A fitted model's guesses for materials that may not exist

ML-DFT (r2SCAN) run on Zr6AlN (R-3), Al and Zr on each other's sites, charge: 0 finished: antisite pair formation energy (nearby sites) = 1.41 eV
ML-DFT (r2SCAN) run on Pd6B5 (P21/m), (Pd_B + B_Pd) defect complex, charge: 0 finished: antisite pair formation energy (nearby sites) = 2.05 eV
ML-DFT (r2SCAN) run on LaMg11Cd (C2/m), (La_Cd + Cd_La) defect complex, charge: 0 finished: antisite pair formation energy (nearby sites) = 1.81 eV
ML-r2SCAN+rVV10 run on Hg2TeSe (I-42d), (Te_Hg + Hg_Te) defect complex, charge: 0 finished: antisite pair formation energy (nearby sites) = 2.52 eV
ML-DFT (r2SCAN) run on Y4Ge7 (C2221), (Ge_Y + Y_Ge) defect complex, charge: 0 finished: antisite pair formation energy (nearby sites) = 2.81 eV
ML-DFT (r2SCAN) run on ScGaO3 (P63cm), (Ga_Sc + Sc_Ga) defect complex, charge: 0 finished: antisite pair formation energy (nearby sites) = 1.03 eV
ML-r2SCAN+rVV10 run on In8As7N (F-43m), (As_In + In_As) defect complex, charge: 0 finished: antisite pair formation energy (nearby sites) = 2.14 eV
ML-DFT (r2SCAN) run on Zn3Cu4Si4 (Immm), (Cu_Si + Si_Cu) defect complex, charge: 0 finished: antisite pair formation energy (nearby sites) = 0.33 eV
ML-DFT (r2SCAN) run on CaYPd4Rh2 (P-6m2), (Ca_Y + Y_Ca) defect complex, charge: 0 finished: antisite pair formation energy (nearby sites) = -0.10 eV
ML-DFT (r2SCAN) run on Ag5AsS5 (C2/m), (Ag_As + As_Ag) defect complex, charge: 0 finished: antisite pair formation energy (nearby sites) = -0.02 eV
ML-r2SCAN+rVV10 run on Fr3Y2Br9 (P-3m1), (Y_Fr + Fr_Y) defect complex, charge: 0 finished: antisite pair formation energy (nearby sites) = 3.53 eV
ML-DFT (r2SCAN) run on CaSi2Sb (C2/m), (Ca_Sb + Sb_Ca) defect complex, charge: 0 finished: antisite pair formation energy (nearby sites) = 1.72 eV
ML-DFT (r2SCAN) run on CBi2 (P-3m1), Bi and C on each other's sites, charge: 0 finished: antisite pair formation energy (nearby sites) = 3.66 eV
ML-DFT (r2SCAN) run on Ca4In2N (I41/amd), (Ca_In + In_Ca) defect complex, charge: 0 finished: antisite pair formation energy (nearby sites) = 2.84 eV
ML-r2SCAN+U run on AlMo2(BO3)3 (C2/c), (B_Al + Al_B) defect complex, charge: 0 finished: antisite pair formation energy (nearby sites) = 3.80 eV
ML-r2SCAN+rVV10 run on Ba2P (I4/mmm), (P_Ba + Ba_P) defect complex, charge: 0 finished: antisite pair formation energy (nearby sites) = 4.08 eV
ML-DFT (r2SCAN) run on PtBe4Al (P-6m2), (Pt_Be + Be_Pt) defect complex, charge: 0 finished: antisite pair formation energy (nearby sites) = 1.29 eV
ML-DFT (r2SCAN) run on Rh2Zn11 (I-43m), Rh and Zn on each other's sites, charge: 0 finished: antisite pair formation energy (nearby sites) = 0.20 eV
ML-r2SCAN+rVV10 run on Ca4As2O (I4/mmm), (Ca_As + As_Ca) defect complex, charge: 0 finished: antisite pair formation energy (nearby sites) = 7.83 eV
ML-DFT (r2SCAN) run on La5Ga3 (I4/mcm), La and Ga on each other's sites, charge: 0 finished: antisite pair formation energy (nearby sites) = 1.75 eV
ML-DFT (r2SCAN) run on CoGa2 (Fm-3m), (Co_Ga + Ga_Co) defect complex, charge: 0 finished: antisite pair formation energy (nearby sites) = 1.43 eV
ML-DFT (r2SCAN) run on Ag4AuGa4 (I4/mmm), (Ag_Au + Au_Ag) defect complex, charge: 0 finished: antisite pair formation energy (nearby sites) = -0.05 eV
ML-DFT (r2SCAN) run on ScAl3N4 (Cm), Al and Sc on each other's sites, charge: 0 finished: antisite pair formation energy (nearby sites) = -0.77 eV
ML-DFT (r2SCAN) run on Sn3Se2S2 (C2/m), (Se_S + S_Se) defect complex, charge: 0 finished: antisite pair formation energy (nearby sites) = -0.02 eV